According to ML-r²SCAN+rVV10, LiSrCuGeSe4 (C2/c, #15) has an energy offset between the first and second valence bands of 0.07 eV.
At the ML-r²SCAN+rVV10 level, HgAsS2Br (C2/m, #12) shows an energy offset between the first and second valence bands of 0.15 eV.
According to ML-r2SCAN, NaLi3As4O12 (Im-3, #204) has an energy offset between the first and second valence bands of 0.00 eV.
At the ML-r2SCAN level, the hafnium molybdenum tungsten nitride Hf6MoWN12 (P-1, #2) shows an energy offset between the first and second valence bands of 0.12 eV.
At the ML-r2SCAN level, Ba2Zr3Ti4Cd3O19 (I4_1md, #109) shows an energy offset between the first and second valence bands of 0.00 eV.
According to ML-r2SCAN, the rubidium ruthenium iridium selenide Rb3Ru2IrSe6 (C2/m, #12) has an energy offset between the first and second valence bands of 0.12 eV.
At the ML-r²SCAN+rVV10 level, ordered RaSe0.8S0.2 (Immm, #71) shows an energy offset between the first and second valence bands of 0.00 eV.
At the ML-r²SCAN+rVV10 level, CdAg2GeTeSe2S (P-1, #2) shows an energy offset between the first and second valence bands of 0.11 eV.